At the ML-r²SCAN+rVV10 level, Al2O3–Ta2O5 glass (54 mol% Al2O3, 46 mol% Ta2O5) (remark: a learned potential made the glass) shows a formation energy of -3.1 eV/atom.
According to ML-r²SCAN+rVV10, amorphous Al53Y47 oxynitride with 23% N (remark: a learned potential made the glass) has a formation energy of -3.0 eV/atom.
At the ML-r²SCAN+rVV10 level, HfO2–SiO2–Nb2O5 glass (45.9 mol% HfO2, 36.5 mol% SiO2, 17.6 mol% Nb2O5) (remark: a learned potential made the glass) shows a formation energy of -3.2 eV/atom.
At the ML-r²SCAN+rVV10 level, C33H21N25Si21 glass (3.127 g/cm3) (remark: a learned potential made the glass) shows a formation energy of -0.2 eV/atom.
According to ML-r²SCAN+rVV10, amorphous Si92Sb8 oxide (remark: a learned potential made the glass) has a formation energy of -2.8 eV/atom.
At the ML-r²SCAN+rVV10 level, amorphous Ag52As35Ge13 oxide (remark: a learned potential made the glass) shows a formation energy of -1.2 eV/atom.
According to ML-r²SCAN+rVV10, ZnO–SiO2 glass (69 mol% ZnO, 31 mol% SiO2) (remark: a learned potential made the glass) has a formation energy of -2.1 eV/atom.
At the ML-r²SCAN+rVV10 level, amorphous Sb14Si8Se52S26 (remark: a learned potential made the glass) shows a formation energy of -0.1 eV/atom.
At the ML-r²SCAN+rVV10 level, B28C50H22 glass (2.491 g/cm3) (remark: a learned potential made the glass) shows a formation energy of 0.4 eV/atom.
According to ML-r²SCAN+rVV10, Ta2O5–BaO–GeO2 glass (68.1 mol% Ta2O5, 20.2 mol% BaO, 11.8 mol% GeO2) (remark: a learned potential made the glass) has a formation energy of -3.0 eV/atom.
At the ML-r²SCAN+rVV10 level, ZrO2–GeO2–TiO2–Al2O3 glass (77.1 mol% ZrO2, 9.4 mol% GeO2, 9.4 mol% TiO2, 4.2 mol% Al2O3) (remark: a learned potential made the glass) shows a formation energy of -3.4 eV/atom.
According to ML-r²SCAN+rVV10, ZnO–Y2O3 glass (84.4 mol% ZnO, 15.6 mol% Y2O3) (remark: a learned potential made the glass) has a formation energy of -2.2 eV/atom.
According to ML-r²SCAN+rVV10, SnO2–ZnO–Ga2O3 glass (80.6 mol% SnO2, 14.7 mol% ZnO, 4.7 mol% Ga2O3) (remark: a learned potential made the glass) has a formation energy of -1.7 eV/atom.
According to ML-r²SCAN+rVV10, In2O3–La2O3–SnO2–HfO2 glass (28.5 mol% In2O3, 17.5 mol% La2O3, 33.6 mol% SnO2, 20.4 mol% HfO2) (remark: a learned potential made the glass) has a formation energy of -2.5 eV/atom.
At the ML-r²SCAN+rVV10 level, Ta2O5–Y2O3 glass (63 mol% Ta2O5, 37 mol% Y2O3) (remark: a learned potential made the glass) shows a formation energy of -3.3 eV/atom.
At the ML-r²SCAN+rVV10 level, amorphous Hf67Sc33 oxynitride with 59% N (remark: a learned potential made the glass) shows a formation energy of -2.6 eV/atom.
According to ML-r²SCAN+rVV10, Al0.5Ca0.41Si0.09O1.24N0.07 glass (remark: a learned potential made the glass) has a formation energy of -3.2 eV/atom.
At the ML-r²SCAN+rVV10 level, SiO2–Al2O3–Na2O glass (78.8 mol% SiO2, 16.4 mol% Al2O3, 4.8 mol% Na2O) (remark: a learned potential made the glass) shows a formation energy of -3.0 eV/atom.
At the ML-r²SCAN+rVV10 level, Si33As22Se45 glass (at.%) (remark: a learned potential made the glass) shows a formation energy of -0.2 eV/atom.
At the ML-r²SCAN+rVV10 level, Ge40Sb20Se11S29 glass (at.%) (remark: a learned potential made the glass) shows a formation energy of -0.1 eV/atom.
According to ML-r²SCAN+rVV10, amorphous Mo72Lu28 oxide (remark: a learned potential made the glass) has a formation energy of -2.6 eV/atom.
At the ML-r²SCAN+rVV10 level, La2O3–HfO2–Ta2O5–Bi2O3 glass (42.3 mol% La2O3, 37.4 mol% HfO2, 13 mol% Ta2O5, 7.3 mol% Bi2O3) (remark: a learned potential made the glass) shows a formation energy of -3.5 eV/atom.
At the ML-r²SCAN+rVV10 level, Ga2O3–Nb2O5–Al2O3–TiO2 glass (54.5 mol% Ga2O3, 16.4 mol% Nb2O5, 10.9 mol% Al2O3, 18.2 mol% TiO2) (remark: a learned potential made the glass) shows a formation energy of -2.5 eV/atom.
At the ML-r²SCAN+rVV10 level, Ga2O3–ZnO glass (73.9 mol% Ga2O3, 26.1 mol% ZnO) (remark: a learned potential made the glass) shows a formation energy of -1.9 eV/atom.
According to ML-r²SCAN+rVV10, Ga30As7Se63 glass (at.%) (remark: a learned potential made the glass) has a formation energy of -0.4 eV/atom.
At the ML-r²SCAN+rVV10 level, HfO2–Al2O3–La2O3 glass (90.1 mol% HfO2, 6 mol% Al2O3, 3.8 mol% La2O3) (remark: a learned potential made the glass) shows a formation energy of -3.7 eV/atom.
According to ML-r²SCAN+rVV10, amorphous Si63Hf37 oxide (remark: a learned potential made the glass) has a formation energy of -3.2 eV/atom.
At the ML-r²SCAN+rVV10 level, SrO–P2O5–CaO glass (49.7 mol% SrO, 21.2 mol% P2O5, 29.1 mol% CaO) (remark: a learned potential made the glass) shows a formation energy of -3.1 eV/atom.
At the ML-r²SCAN+rVV10 level, Sn30As4Se66 glass (at.%) (remark: a learned potential made the glass) shows a formation energy of -0.2 eV/atom.
At the ML-r²SCAN+rVV10 level, amorphous Si64Al20B11Cu5 oxide (remark: a learned potential made the glass) shows a formation energy of -2.9 eV/atom.
According to ML-r²SCAN+rVV10, Ag15Te52Se33 glass (at.%) (remark: a learned potential made the glass) has a formation energy of 0.1 eV/atom.
At the ML-r²SCAN level, amorphous W62Cu31Hf7 (remark: a learned potential made the glass) shows a formation energy of 0.4 eV/atom.